Estimates for ideal, clean interfaces

{"formula": "Fd-3m Si(110) on Pna21 CdP2(110)", "xc": "surrogate r2SCAN+rVV10", "work of separation W_sep [J/m²]": 1.8}
{"formula": "Pnnm Zr2Se(010) on I-42d ZnGeAs2(101)", "xc": "surrogate r2SCAN+rVV10", "remark": "this method failed a lab check: work of separation", "work of separation W_sep [J/m²]": 1.9}